crystal	method	remark	hole barrier from the first layer into the second [eV]
Hg0.125Cd0.6875Mg0.1875Te/CdSeTe (62.5% Te) heterostructure grown on Hg0.4375Cd0.5625Te(001)	ML-HSE06 with spin–orbit coupling	this method failed a lab check	0.0
Si0.21875Ge0.75Sn0.03125/SiSn (12.5% Sn) heterostructure grown on GaAs(110)	ML-HSE06 with spin–orbit coupling	this method failed a lab check	0.3